We used a machine-learned model to estimate what the named method would give for every value below; these are not calculations or measurements. Some random noise has been added.

The table lists the ML-predicted r2SCAN dopant segregation energy for the Bi-on-Ge substitution at the interface that Ge(001) forms with Yb3Si5 (remark: an idealized interface) as -1.22 eV.
Within ML-predicted HSE06, the pair stabilization energy (energy saved by combining two neutral defects into a neutral complex) for substitutional Sr adjacent to Cl on the Ge sublattice in Ge (Fd-3m) comes to about 3.4 eV.
Question: For the first-neighbour pair formed by Na at a site normally held by Ge and the Au_i defect in SiGe, ordered as zinc blende (the real alloy is random) (remark: all defects neutral), what is the defect-pair binding energy in ML-predicted HSE06? Answer: about 3.73 eV.
ML-predicted HSE06 | one P atom in place of a host Zn atom and interstitial S on neighbouring sites in wurtzite ZnO | complex binding energy (sum of the two neutral formation energies minus that of the neutral pair) | about 3.28 eV
Here the relaxed separation work for the Ni(001)/N-ended TaN(11-21) (ε-TaN structure) boundary decorated with O impurities at 2.9e14 cm⁻² (remark: not checked against measurements) is given by ML-predicted r2SCAN as 2.4 J/m².
In the ML-predicted HSE06 description of a defect pair in zinc-blende CdTe with one B atom in an interstitial position next to an interstitial Ni atom, the neutral binding energy (referenced to the two isolated neutral defects, positive if pairing is favoured) is 1.9 eV.
Result for one vanadium atom in an interstitial position as a nearest neighbour of Sb at a site normally held by Ge in SiGe, ordered as zinc blende (the real alloy is random), ML-predicted HSE06 level, binding energy (energy released when two neutral defects form a neutral pair): 0.3 eV.
The ML-predicted r2SCAN+rVV10 prediction for the work of separation of Mo(110)/SrO-ended SrTiO3(001) (cubic perovskite structure) with 1.3e15 Mg atoms per square centimetre between film and substrate (remark: this method failed a lab check: a work of adhesion's change between two substrates) is about 1.29 J/m².
The ML-predicted HSE06 value of the total complex binding energy (summed formation energies of the neutral constituents minus that of the neutral cluster) for a monovacancy with three Si substituted in its first shell in germanium is 0.5 eV.
The ML-predicted r2SCAN+rVV10 value of the relaxed work of separation for Cu(001) on corundum-type Al2O3(0001) with Al at an areal density of 10.2 nm^-2 between them (remark: this method failed a lab check: a work of adhesion's change between two substrates) is 1.03 J/m².
Estimated interfacial work of separation for Ir(111) in contact with Sr2TiO4(001) (K2NiF4 structure) across an interface containing 8.0e14 atoms/cm² of N (remark: not checked against measurements) (ML-predicted r2SCAN): about 0.6 J/m2.
System: the nearest-neighbour configuration of an extra Na atom between lattice sites and one Bi atom in place of a host Ge atom in SiGe, ordered as zinc blende (the real alloy is random) (remark: all defects neutral); functional: ML-predicted HSE06; defect-defect binding energy: 0.33 eV.
If ML-predicted r2SCAN is used for W5Si3(101) (W5Si3 structure) covered first with 5.8 atoms/nm² of S and then with Cu(001) (remark: not checked against measurements), the resulting separation energy per unit area (after relaxation, impurity kept on the side that minimizes the energy) is about 1.2 J/m².
